ML estimates for materials that may not exist (not first-principles results)

* Sn2Sc2O7 (C2/m, No. 12), neutral Sn vacancy, in the tin-rich limit: ML-DFT-r2SCAN formation energy 9.29 eV
* interface between CuAu(101) and Ti2N(111): ML-r2SCAN+rVV10 (remark: this method failed a lab check) work of separation 2.70 J/m²
* glassy Si0.5La0.5O1.339N0.274: an ML model of a learned potential density 4.75 g/cm³
* AlFeMn (Pnma, No. 62): ML-DFT-PBEsol phonon-limited resistivity at 300 K 53 μΩ cm
* P63/mmc Ru(10-11) on P63/mmc WS2(0001): ML-r2SCAN+rVV10 (remark: this method failed a lab check) work of separation 1.53 J/m²
* Si3As2Se3 (P-4, No. 81), (110)-oriented surface: ML-r2SCAN+rVV10 ionization energy 5.59 eV
* In3Sr2N2 (Immm, No. 71), (001)-oriented surface: ML-DFT-r2SCAN surface energy 0.57 J/m2
* glassy Y0.52Si0.48O1.059N0.454: ML-r2SCAN+rVV10 (remark: a learned potential made the glass) density 4.16 g/cm³